Formula, Space group, System, Functional, Remark, Result
amorphous Ga50Sc50 oxide, -, -, ML-r2SCAN, a learned potential made the glass, predicted gap with tail states 3.67 eV
Ga5As3S3, Pmm2, Zr on Ga's site, ML-r2SCAN with HSE06 band edges, further charges may be stable, transition level above valence band (0/-1) 1.71 eV